Machine-learning estimates, not calculations

Within estimated r²SCAN+rVV10, YbPd(111) [Pm-3m] with a HfC(100) [Fm-3m] overlayer is found to have a work of separation of 2.38 J/m².

LaH2(111) [Fm-3m] with a Ni3Sn4(20-1) [C2/m] overlayer was studied in estimated r²SCAN+rVV10, where its work of separation equals 1.82 J/m².

MgIn2S4(100) [Fd-3m] with a Ti2AlN(0001) [P63/mmc] overlayer was studied in estimated r²SCAN+rVV10 (remark: this method failed a lab check: work of separation), where its work of separation equals 2.86 J/m².

CdS(110) [F-43m] with a NdScO3(001) [Pnma] overlayer was studied in estimated r²SCAN+rVV10, where its work of separation equals 1.24 J/m².

Bi(0001) deposited on zinc blende-structured SiC(110) was studied in estimated r²SCAN+rVV10 (remark: this method failed its lab check), where its work of separation equals 1.21 J/m².

Within estimated r²SCAN+rVV10, Fm-3m Ni(100) on P-62m Pd2Si(11-21) is found to have a work of separation of 4.04 J/m².

Within estimated r²SCAN+rVV10, BaPdS2(110) [Cmcm] with a K3Sb(10-10) [P63/mmc] overlayer is found to have a work of separation of 0.7 J/m².

Within estimated r²SCAN+rVV10, Fe(110) [Im-3m] with a NbPd3(001) [I4/mmm] overlayer is found to have a work of separation of 5.22 J/m².

Within estimated r²SCAN+rVV10, SnTe(111) [Fm-3m] with a Li3As(0001) [P63/mmc] overlayer is found to have a work of separation of 0.72 J/m².

Within estimated r²SCAN+rVV10, LuPd(110) [Pm-3m] with a SrTl(100) [Pm-3m] overlayer is found to have a work of separation of 1.79 J/m².

Within estimated r²SCAN+rVV10, Au(001) deposited on HfSi2(111) (remark: this method has passed no lab check, and failed one on pairs that react) is found to have a work of separation of 2.44 J/m².

IrO2(110) [P42/mnm] with a Tm(0001) [P63/mmc] overlayer was studied in estimated r²SCAN+rVV10, where its work of separation equals 6.28 J/m².

Within estimated r²SCAN+rVV10, InSb(100) [F-43m] with a ZnSb2O6(100) [P42/mnm] overlayer is found to have a work of separation of 0.8 J/m².

AlInN2(010) [Pmc21] [wurtzite (10-10)] with a Mn2Au(001) [I4/mmm] overlayer was studied in estimated r²SCAN+rVV10 (remark: this method failed a lab check: work of separation), where its work of separation equals 2.44 J/m².

MgAs4(100) [P41212] with a LaPt2(100) [Fd-3m] overlayer was studied in estimated r²SCAN+rVV10 (remark: this method failed a lab check: work of separation), where its work of separation equals 2.4 J/m².

Within estimated r²SCAN+rVV10, Re(0001) deposited on NaCl(110) (remark: this method failed a lab check: a work of adhesion's change between two substrates) is found to have a work of separation of 0.54 J/m².

Within estimated r²SCAN+rVV10, NaMgF3(001) [Pnma] with a PrPt2(110) [Fd-3m] overlayer (remark: this method failed a lab check: work of separation) is found to have a work of separation of 1.1 J/m².

Cs2ZrCl6(100) [Fm-3m] with a Nb(110) [Im-3m] overlayer was studied in estimated r²SCAN+rVV10 (remark: this method failed a lab check: work of separation), where its work of separation equals 0.32 J/m².

Within estimated r²SCAN+rVV10, GdGaO3(001) [Pnma] with a Zr5Te4(100) [I4/m] overlayer (remark: this method failed a lab check: work of separation) is found to have a work of separation of 1.26 J/m².

Fd-3m YPt2(111) on Fm-3m PbTe(100) was studied in estimated r²SCAN+rVV10 (remark: this method failed a lab check: work of separation), where its work of separation equals 1.75 J/m².

Within estimated r²SCAN+rVV10, Ti3InN(100) [Pm-3m] with a ThP(100) [Fm-3m] overlayer is found to have a work of separation of 3.15 J/m².

Cmcm CaTi2O4(021) on Fm-3m TaN(100) was studied in estimated r²SCAN+rVV10, where its work of separation equals 2.88 J/m².

Within estimated r²SCAN+rVV10, V3B4(112) [Immm] with a V(100) [Im-3m] overlayer is found to have a work of separation of 4.71 J/m².

P63/mmc RhTe(10-10) on Fd-3m Fe3O4(110) was studied in estimated r²SCAN+rVV10, where its work of separation equals 1.88 J/m².

Within estimated r²SCAN+rVV10, Pm-3m LaSn3(110) on Pnma Co2Si(100) is found to have a work of separation of 3.09 J/m².

Cmcm Ta3N5(001) on Fm-3m K2S(110) was studied in estimated r²SCAN+rVV10, where its work of separation equals 1.28 J/m².

Within estimated r²SCAN+rVV10, PtSb(10-11) [P63/mmc] with a NiAl(110) [Pm-3m] overlayer is found to have a work of separation of 2.37 J/m².

Within estimated r²SCAN+rVV10, CaMg2Bi2(0001) [P-3m1] with a ScF3(110) [Pm-3m] overlayer is found to have a work of separation of 0.61 J/m².

Within estimated r²SCAN+rVV10, Ta3B2(110) [P4/mbm] with an YCu5(0001) [P6/mmm] overlayer is found to have a work of separation of 3.92 J/m².

Within estimated r²SCAN+rVV10, TmOI(001) [P4/nmm] with a BaWO4(001) [I41/a] overlayer is found to have a work of separation of 0.32 J/m².

Within estimated r²SCAN+rVV10, CuAu(101) on LiCl(110) (rock salt structure) (remark: this method failed a lab check: a work of adhesion's change between two substrates) is found to have a work of separation of 0.49 J/m².

Within estimated r²SCAN+rVV10, NiSi(111) [Pnma] with an Ag(111) [Fm-3m] overlayer is found to have a work of separation of 2.34 J/m².